FeZnON (P21), hydrogen in an interstitial position (H_i), in the growth environment that most promotes this defect
functional: ML-r²SCAN with HSE06 band edges
remark: further charges may be stable
ΔE_f(q = 0) with the Fermi energy at the VBM: 1.90 eV

Ta4CsCl11 (P2/c)
functional: ML-r²SCAN shifted to the HSE06 gap
n(589 nm): 2.24

Cs3Sr2CaCl9 (P-1)
functional: ML-r²SCAN with spin–orbit coupling
spin splitting ΔE_VB: 0.00 meV

InZnYSe3 (Cmcm)
functional: ML-r²SCAN+rVV10 and r²SCAN
highest longitudinal-optic (LO) polar mode frequency: 245 cm^-1

U2Cs2S7 (C2/m)
functional: ML-r²SCAN shifted to the HSE06 gap
n(589 nm): 2.94

K4TaB6SbO16 (P21/c)
functional: ML-r²SCAN shifted to the HSE06 gap
limiting efficiency of a 0.5-micrometre-thick solar cell based on the direct absorption spectrum: 0.0 %

BeSiAsP (Cc), substitutional lithium impurity at the beryllium site (Li_Be)
functional: ML-HSE06 hybrid DFT
remark: further charges may be stable
E_c − ε(−/0): 1.65 eV

H2S (I41/acd)
functional: ML-HSE06 hybrid DFT
electronic polarizability α_e: 3.46 Å³ per formula unit